# A fitted model's guesses for real and hypothetical materials

Cd2(La2O4)F2 (space group C2/m) was studied in ML-DFT-r2SCAN (remark: without LO-TO splitting), where its ω_max(Γ) equals 533 1/cm.